Rough figures, taken from calculations and perturbed at random.

If you need the dopant segregation energy referenced to the bulk for As for Si in plane 2 (site 2, with 1 Ti and 4 Si as neighbours) at a contact of amorphous Ti0.50Si0.50 on Si, sample 26, approximate r2SCAN (Ansatz, on VASP's structure) gives -0.53 eV.
If approximate HSE06 with spin–orbit coupling is used for Ga for Si in the film (site 7, with 4 Ti, 2 Ge and 2 Si as neighbours) at a contact of amorphous Ti0.33(Si,Ge)0.67 on Si0.5Ge0.5, sample 4, the resulting dopant segregation energy referenced to the bulk is about -0.6 eV.
In approximate r2SCAN (VASP, relaxed, cutoff ev: 450, datasets: semicore), the dopant segregation energy referenced to the bulk associated with B for Ge in the film (site 5, with 2 Ti, 2 Ge and 2 Si as neighbours) at a contact of amorphous Ti0.50(Si,Ge)0.50 on Si0.5Ge0.5, wide sample 9 is about -0.01 eV.
In the approximate HSE06 with spin–orbit coupling description of gallium incorporated in the film on the silicon site surrounded by 2 titanium and 4 silicon atoms (site 1) in sample 6 of silicon contacted with amorphous Ti$_{0.50}$Si$_{0.50}$, the dopant segregation energy referenced to the bulk is about -1.1 eV.
